A fitted model's guesses for materials that may not exist:

| crystal | space group | system | theory | remark | result |
|---|---|---|---|---|---|
| cubic Ag(110) on a cubic CdO(100) substrate, coincidence cell 2 | - | - | ML-r2SCAN+rVV10 with HSE06 band edges | this method failed a lab check | electron injection barrier -0.74 eV |
| In7GaAl24P32 | P-43m | - | ML-r²SCAN | - | clamped-ion permittivity ε_∞ computed with the r2SCAN functional 7.87 |
| NaV3O7 | P42/mmc | neutral O vacancy, O-rich | ML-r²SCAN | - | E_f 3.67 eV |
| La3Y4Al3Ni2Pt14 | Pmma | - | ML-r²SCAN | - | G-modulus 57 GPa |
| Al(111) in contact with CaO(001) | - | - | ML-r2SCAN+rVV10 with HSE06 band edges | - | electron injection barrier 1.64 eV |
| Cu(001) in contact with Ru-ended RuSi(111) | - | - | ML-r2SCAN+rVV10 | this method failed a lab check | interfacial cleavage energy 3.16 J/m2 |
| Sc3CoGa3Ge2 | P-62m | - | ML-r²SCAN | - | free-carrier plasma frequency 2.79 eV |
| Li(110) in contact with baddeleyite-type ZrO2(111) | - | - | ML-r2SCAN+rVV10 | this method failed a lab check | interfacial cleavage energy 1.20 J/m2 |
| Ba2IrSb2 | C2/m | (112) face | ML-r2SCAN+rVV10 | - | surface energy per unit area 0.63 J/m2 |
| IrFe2CoN | P4/mmm | - | ML-r²SCAN | - | G-modulus 95 GPa |
| CoC2N2Se2 bilayer | - | - | ML-r2SCAN+rVV10 | this method failed a lab check | reversible work of separation per unit interface area 0.225 J/m2 |
| Cd0.9375Mg0.0625S0.125Te0.875/In0.875Al0.0625Ga0.0625Sb on CdTe(110) | - | - | ML-HSE06+SOC | this method failed a lab check | valence band offset ΔE_v (positive if lower in In0.875Al0.0625Ga0.0625Sb) -0.79 eV |
| a-Si0.55Sc0.24Mg0.13Y0.08O1.244N0.311 | - | - | ML-r2SCAN+rVV10 | a learned potential made the glass | Young's modulus E 114 GPa |
| YAsSe | I4/mmm | - | ML-r²SCAN | - | estimated energy gap 0.00 eV |
| Li22TiSbIrO18 | P42nm | - | ML-r²SCAN | - | effective mass of electrons 20.1 m0 |
| Ti4TaN6 | C2/m | - | ML-DFT-LDA | - | G-modulus 189 GPa |
| Li2FeAs | P-3m1 | - | ML-r²SCAN | - | formation enthalpy -0.40 eV atom⁻¹ |
| a-(In2O3)0.291(ZrO2)0.358(SnO2)0.318(Ga2O3)0.033 | - | - | ML-r2SCAN+rVV10 | a learned potential made the glass | formation energy relative to the pure elements -2.32 eV atom⁻¹ |
| Ca2As2O7 | P41212 | - | ML-HSE | - | electronic contribution to the dielectric constant 2.86 |
| Hf3Rh5/BAs(001) Schottky contact | - | - | ML-r²SCAN | - | interfacial energy σ 1.00 J/m2 |
| GdIn31S48 | P1 | - | ML-r²SCAN | - | G-modulus 19.5 GPa |
| TiSb/a-Al2O3 interface | - | - | ML-r²SCAN | a learned potential made the glass | W_sep (unrelaxed) 0.76 J/m2 |
| NbPt2/GaAs(110) Schottky contact | - | - | ML-r2SCAN with HSE06 band edges | this method failed a lab check | electron injection barrier 0.60 eV |
| K2NbFeO3F4 | P21 | (001) face | ML-r²SCAN | - | surface energy per unit area 0.37 J/m2 |